| Formula | Space group | Functional | Remark | Result |
|---|---|---|---|---|
| amorphous Al20.7Mg11.4Ti8.5O59.4 | - | ML-r2SCAN | a learned potential made the glass | formation energy -3.06 eV atom⁻¹ |
| amorphous Al18.6Si11.7Hf6.2O63.6 | - | ML-r²SCAN+rVV10 | a learned potential made the glass | density (d) 4.05 g/cm^3 |
| Ta3B4/AlGaSb2 (001) | - | ML-r²SCAN with HSE06 band edges | this method failed a lab check | n-SBH 0.50 eV |
| BaICl | No. 62 | ML-HSE06 | - | estimated bandgap energy 4.76 eV |